## amorphous Al29.5Si10.1Sr6.4O20N34
ML-r2SCAN+rVV10 results
remark: a learned potential made the glass
E-modulus: 164 GPa

## amorphous cobalt-iron-zirconium (53 at.% Co, 29 at.% Fe and 18 at.% Zr)
ML-r2SCAN results
remark: a learned potential made the glass; the modulus is about 15% above a fully relaxed glass's
E-modulus: 135 GPa

## amorphous nickel-copper-silicon (74 at.% Ni, 7 at.% Cu and 19 at.% Si)
ML-r2SCAN results
remark: a learned potential made the glass; the modulus is about 15% above a fully relaxed glass's
E-modulus: 124 GPa

## amorphous Si53Mo47 at 2.368 g/cm³
ML-r2SCAN+rVV10 results
remark: a learned potential made the glass
E-modulus: 192 GPa

## amorphous La26.8Hf13.8O42.8N16.6
ML-r2SCAN+rVV10 results
remark: a learned potential made the glass
E-modulus: 90 GPa

## amorphous Al28Sc12O60
ML-r2SCAN+rVV10 results
remark: a learned potential made the glass
E-modulus: 145 GPa

## amorphous Zr21.5La6.7Nb5.4O66.4
ML-r2SCAN+rVV10 results
remark: a learned potential made the glass
E-modulus: 116 GPa

## amorphous Hf32.7Zr3.5Si2.3O30.8N30.8
ML-r2SCAN+rVV10 results
remark: a learned potential made the glass
E-modulus: 164 GPa

## amorphous Ni53Zr22Ba25
ML-r2SCAN results
remark: a learned potential made the glass; the modulus is about 15% above a fully relaxed glass's
E-modulus: 36 GPa

## amorphous Hf29.6Si6.7Ba3.2O30.3N30.3
ML-r2SCAN+rVV10 results
remark: a learned potential made the glass
E-modulus: 138 GPa

## amorphous Y20.8In11.7Nb5.3O62.1
ML-r2SCAN+rVV10 results
remark: a learned potential made the glass
E-modulus: 109 GPa

## amorphous tungsten-cobalt-palladium (77 at.% W, 14 at.% Co and 9 at.% Pd)
ML-r2SCAN results
remark: a learned potential made the glass; the modulus is about 15% above a fully relaxed glass's
E-modulus: 200 GPa